Within ML-r²SCAN+rVV10, bcc Li(100)/α-Po(100) (remark: this method failed a lab check) is found to have a work of separation (WoS) of 1.83 J/m2.
trigonal PtSe2(0001)/monoclinic MgWO4(010) was studied in ML-r²SCAN+rVV10 (remark: this method failed a lab check), where its work of separation (WoS) equals 0.37 J/m2.
P6/mmm YCo5(0001) on Fm-3m CaS(100) was studied in ML-r²SCAN+rVV10 (remark: this method failed a lab check), where its work of separation (WoS) equals 1.36 J/m2.
cubic Ca3SnO(110)/1T-PtTe2(0001) was studied in ML-r²SCAN+rVV10 (remark: this method failed a lab check), where its work of separation (WoS) equals 0.89 J/m2.